| Crystal | Space group | Case | Method | Remark | Result |
|---|---|---|---|---|---|
| Cs3KTl2F6 | P-3m1 | - | ML-r2SCAN meta-GGA | - | predicted bandgap 4.43 eV |
| BaPbCl4 | P4/mmm | - | ML-HSE06 hybrid DFT | - | predicted bandgap 4.45 eV |
| InRhI6 | P-421c | - | ML-r2SCAN meta-GGA | - | high-frequency dielectric constant ε_∞ (r2SCAN) 5.77 |
| β-Ga2S3/β-ScGaO3 on β-AlGaO3(001) | - | - | an ML model of a dielectric-dependent hybrid with spin–orbit coupling | this method failed a lab check | CBO (β-ScGaO3 relative to β-Ga2S3) 1.21 eV |
| MgGe2F6 | Pmn2_1 | missing F atom (v(F)) | ML-HSE06 hybrid DFT | further charges may be stable | (0/+) CTL above the VBM 3.38 eV |
| amorphous B0.58Si0.42O1.42N0.194 | - | - | ML-r2SCAN with HSE06's shift | a learned potential made the glass; this method failed a lab check | predicted Tauc optical gap 6.04 eV |
| 1L MoTe2 in contact with Pt (111) | - | - | ML-r2SCAN+rVV10 | - | rigid work of separation 1.41 J/m2 |
| amorphous 47.1ZnO·14.9Al2O3·21.8SnO2·16.1SiO2 | - | - | ML-r2SCAN+rVV10 | a learned potential made the glass | formation energy relative to the pure elements -2.27 eV/atom |